Machine-learning estimates, not calculations

With ML-predicted r2SCAN+rVV10, we obtain for Fm-3m Au(100) on P63/mmc Pt2Si3(10-10) a work of separation (WoS) of 2.34 J/m2.
With ML-predicted r2SCAN+rVV10, we obtain for a film of orthorhombic Ag₃Sn (001) on tetragonal Mo₅Ge₃ (110) a work of separation (WoS) of 2.45 J/m2.
Calculations on a film of hexagonal Be (0001) on α-Ga (001) with ML-predicted r2SCAN+rVV10 yield a work of separation (WoS) of 1.87 J/m2.
Calculations on a film of rhombohedral PdCoO₂ (01-15) on vacancy-ordered double perovskite Cs₂ZrCl₆ (100) with ML-predicted r2SCAN+rVV10 (remark: this method failed a lab check: work of separation) yield a work of separation (WoS) of 0.58 J/m2.